Estimated by a model fitted to DFT

With ML-predicted r2SCAN+rVV10, we obtain for cubic ScS(100) on rhombohedral CuGaO2(01-12) (remark: this method failed a lab check: work of separation) a work of interfacial separation of 0.9 J/m².
Calculations on P-62m Pt2Ge(10-10) on Pm-3n Cr3Si(100) with ML-predicted r2SCAN+rVV10 yield a work of interfacial separation of 4.3 J/m².
With ML-predicted r2SCAN+rVV10, we obtain for La(111) in contact with TaN(10−10) (tungsten carbide structure) (remark: this method has passed no lab check, and failed one on pairs that react) a work of separation (WoS) of 2.7 J/m².
Calculations on H-phase Ti2AlN(0001) on ζ-Fe2N-type W2C(111) with ML-predicted r2SCAN+rVV10 yield a work of interfacial separation of 4.8 J/m².
Calculations on cubic Laves phase ZrW2(111) on rhombohedral InSe(0001) with ML-predicted r2SCAN+rVV10 (remark: this method failed a lab check: work of separation) yield a work of interfacial separation of 2.2 J/m².
With ML-predicted r2SCAN+rVV10, we obtain for cubic Nb3Ge(111) on orthorhombic Y4C5(010) a work of interfacial separation of 4.2 J/m².
With ML-predicted r2SCAN+rVV10, we obtain for cubic K2PdCl6(110) on tetragonal AlInP2(112) [zincblende (110)] a work of interfacial separation of 0.6 J/m².
Calculations on Pm-3n Nb3Au(100) on Cmcm NbB(010) with ML-predicted r2SCAN+rVV10 yield a work of interfacial separation of 4.8 J/m².
Calculations on orthorhombic CrB(010) on orthorhombic BaPd(010) with ML-predicted r2SCAN+rVV10 yield a work of interfacial separation of 1.6 J/m².
Calculations on tetragonal Pr2O2Te(101) on cubic AlSb(110) with ML-predicted r2SCAN+rVV10 yield a work of interfacial separation of 0.5 J/m².
Calculations on monoclinic NbTe2(20-1) on rhombohedral InF3(01-12) with ML-predicted r2SCAN+rVV10 (remark: this method failed a lab check: work of separation) yield a work of interfacial separation of 0.2 J/m².
With ML-predicted r2SCAN+rVV10, we obtain for Cm AlGa3N4(010) [wurtzite (11-20)] on Cm ScAl3N4(010) [wurtzite (11-20)] a work of interfacial separation of 4.4 J/m².
With ML-predicted r2SCAN+rVV10, we obtain for rutile-type RuO2(100) on anti-K2NiF4-type Ca4P2O(001) (remark: this method failed a lab check: work of separation) a work of interfacial separation of 1.7 J/m².
Calculations on rhombohedral Bi4Se3(0001) on rhombohedral PdCoO2(01-15) with ML-predicted r2SCAN+rVV10 yield a work of interfacial separation of 1.4 J/m².
With ML-predicted r2SCAN+rVV10, we obtain for α-Th(100) on cubic OsSi(100) (remark: this method failed a lab check: work of separation) a work of interfacial separation of 4.1 J/m².
With ML-predicted r2SCAN+rVV10, we obtain for Pm-3n Mo3Si(100) on R-3m PtCoO2(0001) a work of interfacial separation of 6.2 J/m².